At the ML-DFT-r2SCAN level, Ag2AlSi [P63/mmc] shows an elastic constant (C12) of 84 GPa.